Estimates, from a fitted model

Columns: ML-estimated average volume per atom [Å³ per atom]; ML-estimated heat of formation [eV per atom]; ML-estimated melting temperature [K]
cubic K2Zn2Mo3O12 (P213), 16.56 -2.1 1030
Na2NiMo2O8, 13.52 -2.0 1244
Sr3Sn3Te5O24, 13.99 -1.8 1553
LaCrSeO6, 12.68 -2.2 1711
orthorhombic Na2Sn8O17 (Pnma), 12.03 -1.9 1814
HfSe2Cl11.6Br0.4, 28.5 -1.0 450
NaZnFe2As3O12, 12.57 -1.7 1215
Ba2ZnAsP, 29.9 -1.0 1476
Zr4InH7Au2, 11.57 -0.49 1290
LuGeNi, 16.75 -0.8 1790
hexagonal CaBa0.12Mg1.88 (P63/mmc), 29.9 -0.14 966
RbMn2BCl2O3, 19.87 -2.2 1122
Pt0.85Cs0.15O2, 12.90 -0.69 1459
YNiN, 14.03 -1.2 1808
HgH6C2SeIN, 14.74 -0.13 494
orthorhombic NdWClO3 (Pnma), 15.72 -2.7 1677